Crystal, Space group, Case, Theory, Remark, Donor level (0/+) above E_v [eV]
CsBa₆HoBeTe₆Se₃, "Cmcm, No. 63", substitutional Al on the Be site (Al_{Be}), ML-HSE06, further charges may be stable; 4f levels left out, 2.0
CaSc₂Te₄, "Cmcm, No. 63", Te vacancy (V_{Te}), ML-DD-RSH-CAM, further charges may be stable, 0.8
InSi₃N₅, "P4₁22, No. 91", interstitial In (Inᵢ), ML-HSE06, further charges may be stable, 3.4
BaLa₂ZnS₅, "I4/mcm, No. 140", substitutional H on the S site (H_{S}), ML-r2SCAN with HSE06 band edges, further charges may be stable, 2.2
TlVO(SO₄)₂, "P2₁2₁2₁, No. 19", substitutional Cl on the O site (Cl_{O}), ML-HSE06, further charges may be stable, 1.4
Ba3Zn2Si14P22, P1, interstitial Si, ML-DD-RSH-CAM, further charges may be stable, 1.3
MoTe₂, "P6̄m2, No. 187", substitutional F on the Te site (F_{Te}), ML-DD-RSH-CAM, further charges may be stable, 0.6
CaHfSe3, Pnma, interstitial Ca, ML-r2SCAN with HSE06 band edges, further charges may be stable, 1.5